Machine-learning estimates, not calculations

At the ML-predicted r2SCAN+rVV10 level, CaPtO₃ (001) grown on BeSe (110) shows a work of separation per unit area of 1 J/m^2.

According to ML-predicted r2SCAN+rVV10, I4/mcm Nb5Ge3(110) on Fd-3m C(110) (remark: this method failed a lab check: work of separation) has a work of separation per unit area of 5.2 J/m^2.

At the ML-predicted r2SCAN+rVV10 level, Ag (111) grown on Mg₂Ge (111) (remark: this method failed a lab check: work of separation) shows a work of separation per unit area of 1.2 J/m^2.

At the ML-predicted r2SCAN+rVV10 level, ScPt₃ (100) grown on ZnP₂ (001) (remark: this method failed a lab check: work of separation) shows a work of separation per unit area of 2.3 J/m^2.